F$_8$O$_2$SbTc (P2$_1$/c, #14), (010)-oriented surface, from the bulk band edges
functional: ML-HSE06
ionization potential: 11.30 eV

Cs$_3$KNa$_8$O$_{10}$Zn$_4$ (P1, #1), (101)-oriented surface, from the bulk band edges
functional: ML-r2SCAN
ionization potential: 2.65 eV

Gd$_2$O$_{15}$Ta$_4$ (P$\bar{1}$, #2), (001)-oriented surface, from the bulk band edges
functional: ML-HSE06
ionization potential: 8.54 eV

Br$_4$MgRb$_2$ (I4/mmm, #139), (110)-oriented surface, from the bulk band edges
functional: ML-HSE06
ionization potential: 7.50 eV

LuAsS4 (I41/a), (001) surface, from the bulk band edges
functional: ML-r2SCAN
ionization potential: 6.50 eV

Cu$_3$S$_3$TaTe$_3$Tl$_4$ (P2$_1$/c, #14), (001)-oriented surface, from the bulk band edges
functional: ML-r2SCAN
ionization potential: 4.24 eV

SeSr (Pcca, #54), (101)-oriented surface, from the bulk band edges
functional: ML-r2SCAN+rVV10
ionization potential: 4.65 eV

KAg2PS4 (I-42m), (110) surface, from the bulk band edges
functional: ML-HSE06
ionization potential: 4.68 eV

BiInO$_3$ (C2/m, #12), (001)-oriented surface, from the bulk band edges
functional: ML-r2SCAN
ionization potential: 5.74 eV

HfO$_{12}$Ta$_2$V$_2$ (Pnma, #62), (100)-oriented surface, from the bulk band edges
functional: ML-r2SCAN+rVV10
ionization potential: 8.76 eV

Ce$_3$O$_{16}$P$_4$ (P1, #1), (13$\bar{4}$)-oriented surface, from the bulk band edges
functional: ML-r2SCAN
ionization potential: 7.97 eV

As$_2$BCs$_3$ (C2/c, #15), (110)-oriented surface, from the bulk band edges
functional: ML-r2SCAN+rVV10
ionization potential: 2.76 eV